# ML estimates for possibly hypothetical materials (not first-principles results)

1. PtCu2Te4 (C2/m): ML-r²SCAN intraband plasma frequency 3.86 eV
2. AlZn3Mg2 (R-3m): ML-r²SCAN intraband plasma frequency 7.26 eV
3. La2Pd3ZnGe4 (P-4m2): ML-r²SCAN intraband plasma frequency 4.54 eV
4. PtNi2Mn (I-4m2): ML-r²SCAN intraband plasma frequency 4.39 eV
5. IrHgIn3 (Pm-3m): ML-r²SCAN intraband plasma frequency 4.21 eV
6. Co6Fe3InMg2Ba6 (P4/m): ML-r²SCAN intraband plasma frequency 1.64 eV
7. Y3Sn4Ge2Rh3 (P4_2mc): ML-r²SCAN intraband plasma frequency 3.22 eV
8. Fe14MnCr (Cmmm): ML-r²SCAN intraband plasma frequency 4.32 eV
9. V3NiPt4 (F-43m): ML-r²SCAN intraband plasma frequency 2.79 eV
10. Zr3Zn16Ge3Pd2 (P6_3mc): ML-r²SCAN intraband plasma frequency 2.59 eV
11. PdLa2Ca (Cmm2): ML-r²SCAN intraband plasma frequency 2.12 eV
12. AsP (Fm-3m): ML-r²SCAN intraband plasma frequency 8.96 eV
13. ScPt9In4 (P63/mmc): ML-r²SCAN intraband plasma frequency 3.02 eV
14. Sn4Co2Y3 (C2/m): ML-r²SCAN intraband plasma frequency 1.92 eV
15. Hf4Ni2Al5 (P2/m): ML-r²SCAN intraband plasma frequency 3.33 eV
16. Ir2VTiCa (I-4m2): ML-r²SCAN intraband plasma frequency 3.01 eV
17. Zr3Al2TeIr6 (Pc): ML-r²SCAN intraband plasma frequency 2.66 eV
18. Rh8Mo (P-3): ML-r²SCAN intraband plasma frequency 5.39 eV
19. Pd12TiY3 (P4/mmm): ML-r²SCAN intraband plasma frequency 3.73 eV
20. Zr14V30Zn5Ga3C27 (C2/m): ML-r²SCAN intraband plasma frequency 1.79 eV
21. AlAuTi4N2 (P-6m2): ML-r²SCAN intraband plasma frequency 3.11 eV
22. Sc2Ni2Hg (P4/nmm): ML-r²SCAN intraband plasma frequency 4.07 eV
23. In3Zn3Sc5Ra2O4 (Imma): ML-r²SCAN intraband plasma frequency 2.09 eV
24. ZnBiAgGe (F-43m): ML-r²SCAN intraband plasma frequency 6.39 eV